Estimated by a model fitted to DFT

Fm-3m K2Pt(110) on Pna21 MgSiN2(010)
functional: ML-estimated r2SCAN+rVV10
separation work: 0.78 J/m^2

rhombohedral LaCuO2(01-12)/tetragonal YPO4(110)
functional: ML-estimated r2SCAN+rVV10
separation work: 0.76 J/m^2